Surrogate-model predictions

- Cu₂ZnGeS₄(001) covered by WSi₂(001): ML-r2SCAN+rVV10 (remark: this method failed a lab check: work of separation) work of separation 1.41 J/m^2
- Cd(0001)/MgO(110) interface: ML-r2SCAN+rVV10 (remark: this method failed a lab check: a work of adhesion's change between two substrates) work of separation 0.99 J/m^2
- fcc Co(110) covered by V₆Si₅(010): ML-r2SCAN+rVV10 work of separation 4.62 J/m^2
- V₂AlC(0001) covered by NiAs(101̄0): ML-r2SCAN+rVV10 work of separation 3.65 J/m^2
- PtSn(101̄0) covered by MgAg(111): ML-r2SCAN+rVV10 work of separation 2.09 J/m^2
- Rb₂SnCl₆(100) covered by TbZn(100): ML-r2SCAN+rVV10 (remark: this method failed a lab check: work of separation) work of separation 1.57 J/m^2
- ScB₁₂(111) covered by YPt₂(111): ML-r2SCAN+rVV10 work of separation 4.8 J/m^2
- Sc₂C(101̄0) covered by bcc W(110): ML-r2SCAN+rVV10 work of separation 3 J/m^2
- Tm(0001) covered by Ta₆S(101̄): ML-r2SCAN+rVV10 work of separation 3.05 J/m^2
- P63/m Ti3Se4(11-20) on P6/mmm YbSi2(11-20): ML-r2SCAN+rVV10 work of separation 0.63 J/m^2
- Fd-3m ZrW2(100) on Fm-3m ThN(100): ML-r2SCAN+rVV10 work of separation 3.11 J/m^2
- Nb₃Pt(100) covered by NbGa₃(112): ML-r2SCAN+rVV10 work of separation 4.25 J/m^2
- Ta₂N(101̄0) covered by SrAg₅(112̄1): ML-r2SCAN+rVV10 work of separation 2.46 J/m^2
- Pm-3m VIr3(100) on Pna21 MgGeN2(010): ML-r2SCAN+rVV10 (remark: this method failed a lab check: work of separation) work of separation 3.99 J/m^2
- Ti(0001)/LiYF₄(112) interface: ML-r2SCAN+rVV10 (remark: this method failed a lab check: a work of adhesion's change between two substrates) work of separation 1.09 J/m^2
- P-4m2 AlInP2(001) [zincblende (100)] on P-4m2 AlGaAs2(001) [zincblende (100)]: ML-r2SCAN+rVV10 work of separation 1.34 J/m^2
- Pnma Fe3C(110) on Im-3m Nb(111): ML-r2SCAN+rVV10 work of separation 4.59 J/m^2
- IrF₃(101̄1) covered by Mo₂N(001): ML-r2SCAN+rVV10 (remark: this method failed a lab check: work of separation) work of separation 3.09 J/m^2
- BaMg₂P₂(101̄1) covered by TmAu(111): ML-r2SCAN+rVV10 (remark: this method failed a lab check: work of separation) work of separation 1.35 J/m^2
- InTe(111) covered by TaNi₃(001): ML-r2SCAN+rVV10 work of separation 2.28 J/m^2
- FeSi(100) covered by VP(101̄0): ML-r2SCAN+rVV10 (remark: this method failed a lab check: work of separation) work of separation 3.19 J/m^2
- LaSe(100) covered by hexagonal Co(0001): ML-r2SCAN+rVV10 work of separation 2.13 J/m^2
- LaPd₃(111) covered by TaB₂(0001): ML-r2SCAN+rVV10 work of separation 3.97 J/m^2
- Zr₂Si(001) covered by Mn₂Au(001): ML-r2SCAN+rVV10 work of separation 3.44 J/m^2